Al0.6875Ga0.3125As0.9375Sb0.0625/MgS on GaAs(001) by ML-HSE06 with spin–orbit coupling (remark: this method failed a lab check) -> barrier height for electrons going from Al0.6875Ga0.3125As0.9375Sb0.0625 to MgS 0.10 eV
junction between In0.0625Al0.6875Ga0.25N and Al0.875In0.125N (substrate: GaN(0001)) by ML-HSE06 with spin–orbit coupling (remark: this method failed a lab check) -> barrier height for electrons going from In0.0625Al0.6875Ga0.25N to In0.125Al0.875N 0.02 eV